Formula	Method	Remark	Work of separation W_sep without relaxation [J/m^2]
crystalline Ti3OsN4 electrode on ZrO2	ML-r2SCAN meta-GGA	a learned potential made the glass	2.23
largely disordered NiTl electrode on ZrO2	ML-r2SCAN meta-GGA	a learned potential made the glass	0.49
crystalline NbTiN2 on amorphous HfSiO4	ML-r2SCAN meta-GGA	a learned potential made the glass	1.06
Au3Ru electrode on Al2O3	ML-r2SCAN meta-GGA	a learned potential made the glass	0.58
Y3Nb on amorphous HfSiO4	ML-r2SCAN meta-GGA	a learned potential made the glass	3.18
Sb3Pt on amorphous Al2O3	ML-r2SCAN meta-GGA	a learned potential made the glass	0.20
largely disordered W3Cu on amorphous ZrO2 with 7 O/nm² between them	ML-r2SCAN meta-GGA	a learned potential made the glass	2.69
Sr3Ni electrode on Al2O3, interfacial oxygen 2 nm⁻²	ML-r2SCAN meta-GGA	a learned potential made the glass	2.44
crystalline Ag3Ti electrode on ZrO2	ML-r2SCAN meta-GGA	a learned potential made the glass	2.33
crystalline Pt3Nb electrode on ZrO2, interfacial oxygen 2 nm⁻²	ML-r2SCAN meta-GGA	a learned potential made the glass	3.53
AuNb electrode on HfSiO4	ML-r2SCAN meta-GGA	a learned potential made the glass	0.56
largely disordered HfTa electrode on HfO2, interfacial oxygen 7 nm⁻²	ML-r2SCAN meta-GGA	a learned potential made the glass	3.10